Crystal; Theory; Remark; Work of separation [J m-2]
α2-Ti₃Al(101̄0)/rhombohedral Ga₇Te₁₀(011̄2); ML-r2SCAN+rVV10; this method failed a lab check; 2.4
hexagonal NbN(101̄0)/tetragonal ZnF₂(101); ML-r2SCAN+rVV10; this method failed a lab check; 1.1
R-3m MgAl2Se4(0001) on Fm-3m Cu(110); ML-r2SCAN+rVV10; this method failed a lab check; 0.8
P-3m1 MgAl2C2(0001) on F-43m GaAs(100); ML-r2SCAN+rVV10; this method failed a lab check; 1.1
rock-salt MgO(100)/orthorhombic BiInO₃(110); ML-r2SCAN+rVV10; this method failed a lab check; 0.7
rhombohedral MgCN₂(011̄2)/cubic Si(110), fit 3; ML-r2SCAN+rVV10; this method failed a lab check; 0.8
trigonal PtSe₂(0001)/spinel ZnCr₂O₄(100); ML-r2SCAN+rVV10; this method failed a lab check; 0.5
P21/c Co2Al9(101) on C2/m As2Te3(001); ML-r2SCAN+rVV10; this method failed a lab check; 1.7
cubic LaN(100)/tetragonal SrCu₂O₂(100); ML-r2SCAN+rVV10; this method failed a lab check; 1.4
β′-NbRu(111)/hexagonal LaSeF(0001); ML-r2SCAN+rVV10; this method failed a lab check; 1.8
Fm-3m ScSe(100) on Pm-3m CsBr(110); ML-r2SCAN+rVV10; this method failed a lab check; 0.3
tetragonal LaOCl(001)/rock-salt NaI(100); ML-r2SCAN+rVV10; this method failed a lab check; 0.3